Machine-learning estimates, not calculations

compound; system; method; migration barrier [eV]
zinc-blende ZnTe; interstitial Hf [+2]; ML-r2SCAN; 1.46